Neural-network predictions (not calculations)

When SrLiH5 (space group Pnma) is calculated with ML-r2SCAN, the hole mass is 1.1 m_e.
We ran ML-r2SCAN+rVV10 on melt-quenched amorphous Al-Hf-Mg-Si-O-N (cation ratio Al:Hf:Mg:Si = 51:32:11:6, N/(N+O) = 0.08) (remark: a learned potential made the glass) and found that its Young's modulus is 148 GPa.